O<sub>7</sub>ScVW in P2<sub>1</sub>3
functional: ML-r²SCAN
ionic permittivity: 7.2

O<sub>5</sub>RuV<sub>2</sub> in P2/c
functional: ML-r²SCAN+U and HSE06
ionic permittivity: 12.9

I<sub>4</sub>KTl in P2<sub>1</sub>/c
functional: ML-r²SCAN and r²SCAN+rVV10
ionic permittivity: 3.34

CaO<sub>3</sub>Sr<sub>2</sub> in P-3m1
functional: ML-r²SCAN
ionic permittivity: 12.7

AlGaSe<sub>2</sub>Te<sub>2</sub>Zn in P31m
functional: ML-r²SCAN
ionic permittivity: 2.95

Ca<sub>2</sub>O<sub>7</sub>Ta<sub>2</sub> in Imma
functional: ML-r²SCAN
ionic permittivity: 56

P<sub>2</sub>SnZn in P-4m2
functional: ML-r²SCAN
ionic permittivity: 2.27

Ba<sub>6</sub>Ca<sub>2</sub>Ga<sub>4</sub>S<sub>7</sub>Te<sub>7</sub> in Cc
functional: ML-r²SCAN and r²SCAN+rVV10
ionic permittivity: 7.3

CaY2S4 in Pnma
functional: ML-r²SCAN
ionic permittivity: 9.6

FHoTe in P4/nmm
functional: ML-r²SCAN
ionic permittivity: 12.0

ClDyO<sub>4</sub>W in C2/m
functional: ML-r²SCAN
ionic permittivity: 5.2

As<sub>4</sub>AuCO<sub>11</sub>Sr<sub>2</sub> in Cmc2<sub>1</sub>
functional: ML-r²SCAN and HSE06
ionic permittivity: 5.0

Ba4SnP4 in P42/nmc
functional: ML-r²SCAN
ionic permittivity: 11.8

ordered Hg<sub>0.25</sub>Zn<sub>0.75</sub>Se in Pmn2<sub>1</sub>
functional: ML-r²SCAN
ionic permittivity: 4.41

LiCoPO4 in Cmcm
functional: ML-r²SCAN+U and HSE06
ionic permittivity: 5.4

ClCuH6N2 in C2/c, #15
functional: ML-r²SCAN and r²SCAN+rVV10
ionic permittivity: 2.31